The ML-estimated band gap energy of RbYGeS4, for what it's worth, is 2.68 eV.
Worth remembering: Cd0.5Zn0.5S0.44Se0.56 has an ML-estimated band gap of 2.3 eV.
Yes — the room-temperature ML-estimated bandgap of LiH2N0.97P0.03 is 5.54 eV.
Q: What is the ML-estimated band gap of BaLi2Sn0.3Ge0.7S4?
A: 3.7 eV.
The ML-estimated band gap of Zn0.7Fe0.3Ga2Se4 is close to 2.13 eV.
Lab notebook, p. 12: Ga2AgTe2.8Se0.7, ML-estimated energy gap = 1.21 electronvolts
For the model, K2As2WO9 (C2/c, No. 15) gets an ML-estimated E_g of 3.2 electron-volts.
Meanwhile, the ML-estimated band-gap energy of Rh0.08Se0.92 is 2.12 eV.
// Cd3BiAgS5: ML-estimated forbidden gap is 0.98 eV
entry: AgGa0.68In0.32Te2 | ML-estimated E_g | 1.28 electronvolts
The reference value for the ML-estimated fundamental band gap of Cs2Cd3Te3.99O0.01 is 2.49 electron volts.
A: BBi3MoS9 has an ML-estimated band gap of 0.10 eV.